Estimates, from a fitted model

# ML-estimated band gap [eV]; ML-estimated melting temperature [K]; ML-estimated Debye temperature θ_D [K]
YbBi$_4$P$_5$O$_{20}$ 3.63 1300 350
La$_{12}$Al$_{10}$Cd$_8$O$_{41}$ 4.49 1900 460
CaAlAgS3 (Cmcm) 3.14 1300 300
Bi3ErIn3Li3S12 1.67 1200 240
NaScSeO 3.03 1600 360
BiSbSe$_{2.73}$S$_{0.27}$ 0.86 900 170
Ba$_3$Na$_2$Si$_4$O$_{12}$ 6.44 1500 400
BaCoSCl 1.25 1300 250
SnIO 2.22 800 160
In$_{0.8}$Se$_2$Sn$_{0.16}$Tl$_{0.84}$ 1.74 910 150
BaAl$_4$ZnGeSe$_{10}$ 2.64 1300 240
GeS0.3Se0.7 1.30 860 230
Pr1.3Gd0.7TeO2 2.43 2100 270
RbYTe$_3$O$_8$ 3.51 1100 240
In1.74Ga0.26HgSe4 1.47 1100 180
Li$_2$MgSnS$_4$ 3.22 1200 320